In place of calculations or measurements, all entries below give a machine-learned model's estimate of what the named method would yield. Some random noise has been added.

Going by estimated r2SCAN+rVV10, the separation energy per unit area (after relaxation, impurity kept on the side that minimizes the energy) for the interface between CuAu(101) and Ti-ended TiB2(0001) (aluminium diboride structure) containing S at a dose of 7.4e14 cm^-2 (remark: this method has passed no lab check, and failed one on pairs that react) should be about 0.7 J/m².
With estimated r2SCAN+rVV10, the relaxed separation energy per unit area for the Mg(0001)/rhombohedral oxyfluoride-type YOF(0001) junction incorporating S at 1/3 monolayer coverage (remark: this method failed a lab check: a work of adhesion's change between two substrates) is 0.6 J/m².
For the Ag_i defect sitting between the ScGe film and the SiGe(001) surface (remark: an idealized interface), we find the estimated r2SCAN segregation energy to be -0.67 eV.
If you need the neutral binding energy (referenced to the two isolated neutral defects, positive if pairing is favoured) for Pd at an interstitial site next to the S vacancy in bulk 2H-MoS2, estimated HSE06 gives 2.10 eV.
Density functional theory with estimated r2SCAN puts the dopant segregation energy (positive if the dopant prefers the semiconductor interior to every interface site) for Ge on a host lattice site at the junction of Ir and Si(110) (remark: an idealized interface) at 0.0 eV.
Method: estimated HSE06; property: trap binding energy (last interstitial only, all species neutral, positive if trapped); structure: a single Zn interstitial held at a vacancy with two B on neighbouring lattice sites in Si (Fd-3m); value: about 4.29 eV.
The estimated r2SCAN prediction for the work of separation after relaxation of the Ag(001)-on-β-gallia-type Ga2O3(100) interface carrying an amount of C equivalent to 1/3 ML (remark: not checked against measurements) is 0.1 J/m².
The estimated HSE06 result for the complex binding energy (sum of the two neutral formation energies minus that of the neutral pair) of SiGe, ordered as zinc blende (the real alloy is random) containing C at a site normally held by Ge and one Bi atom in place of a host Ge atom as nearest neighbours is 0.5 eV.
The estimated r2SCAN prediction for the bulk-to-interface segregation energy of an interface between amorphous Si0.7Ge0.3O2 and Si(001) containing S on the Si sublattice (remark: an idealized interface; a learned potential made the glass) is -2.3 eV.
The estimated HSE06 data give the defect-pair binding energy for one S atom in place of a host O atom as a nearest neighbour of one Pd atom in an interstitial position in hexagonal La2O3 (remark: all defects neutral) as 0.2 eV.
Entry for the Au(001)-on-delafossite-type PtCoO2(01-12) interface carrying P at an areal density of 13.9 nm^-2 (remark: this method has passed no lab check, and failed one on pairs that react): estimated r2SCAN+rVV10 relaxed adhesion energy (work per area to split the interface, minimized over which surface keeps the impurity) = 1.9 J/m2.
If you need the segregation energy for O at an interstitial site at the junction of ScNiGa2 and Si(001) (remark: an idealized interface), estimated r2SCAN gives about -1.1 eV.
The defect-pair binding energy (all species neutral, positive for attraction) obtained with estimated HSE06 for a defect pair in MgO with substitutional Au on the Mg site next to B on the Mg sublattice is 5.62 eV.
For Pt(001) on SrMoO4(112) (scheelite structure) with B at 12.1 atoms per nm² where the two meet (remark: this method failed a lab check: a work of adhesion's change between two substrates), the work of separation after relaxation at the estimated r2SCAN+rVV10 level of theory is 1.3 J/m2.
Our estimated HSE06 estimate of the neutral-state binding energy for Mn on the Cd sublattice and the Bi-on-Te substitution in adjacent positions in the zinc-blende CdTe lattice is 1.6 eV.
